A fitted model's guesses for possibly hypothetical materials (not simulated directly):

ML-r²SCAN+rVV10 run on Nd₃Au₃Sb₄ [I4̄3d, #220] finished: energy difference between the first and second conduction bands = 0.01 eV
ML-r²SCAN+rVV10 run on ordered K₂RbAs₀.₅P₀.₅ [P6̄m2, #187] finished: energy difference between the first and second conduction bands = 2.13 eV